Estimated by a model fitted to DFT

Calculations on Mo3Si(100) [Pm-3n] on top of Ta2Se3(10-1) [P2_1/m] with ML-estimated r2SCAN+rVV10 yield a work of separation of 1.8 J/m².
Calculations on Pd7Se2(001) [P2_1/c] on top of ZnSnP2(100) [I-42d] with ML-estimated r2SCAN+rVV10 (remark: this method failed a lab check: work of separation) yield a work of separation of 2.3 J/m².
Calculations on Co2Al9(001) [P2_1/c] on top of MoTe2(001) [P2_1/m] with ML-estimated r2SCAN+rVV10 yield a work of separation of 0.8 J/m².
Calculations on Tm(10-10) [P6_3/mmc] on top of TaN(10-11) [P-62m] with ML-estimated r2SCAN+rVV10 yield a work of separation of 3.8 J/m².
Calculations on Au(001) on ZrC(001) (rock salt structure) with ML-estimated r2SCAN+rVV10 (remark: this method has passed no lab check, and failed one on pairs that react) yield a work of separation of 2.1 J/m².
With ML-estimated r2SCAN+rVV10, we obtain for MgF2(110) [P4_2/mnm] on top of MgH2(110) [P4_2/mnm] a work of separation of 1.6 J/m².
With ML-estimated r2SCAN+rVV10, we obtain for Nb5Te4(100) [I4/m] on top of Sr2GeSe4(010) [Ama2] (remark: this method failed a lab check: work of separation) a work of separation of 0.6 J/m².
Calculations on Y5Ge3(0001) [P6_3/mcm] on top of Al(100) [Fm-3m] with ML-estimated r2SCAN+rVV10 yield a work of separation of 2.2 J/m².
Calculations on Pa-3 PdSb2(110) on I41/amd ScVO4(101) with ML-estimated r2SCAN+rVV10 (remark: this method failed a lab check: work of separation) yield a work of separation of 0.7 J/m².
Calculations on P-6m2 TaN(11-20) on P63/mmc Co(0001) with ML-estimated r2SCAN+rVV10 yield a work of separation of 3.6 J/m².
Calculations on Hf2Ge(112) [I4/mcm] on top of PtS2(0001) [P-3m1] with ML-estimated r2SCAN+rVV10 (remark: this method failed a lab check: work of separation) yield a work of separation of 2.5 J/m².
Calculations on TbAs(100) [Fm-3m] on top of Sr2Nb2O7(010) [Cmc2_1] with ML-estimated r2SCAN+rVV10 (remark: this method failed a lab check: work of separation) yield a work of separation of 0.7 J/m².
With ML-estimated r2SCAN+rVV10, we obtain for Pm-3m TmTl(111) on Fd-3m LiGa(111) a work of separation of 1.5 J/m².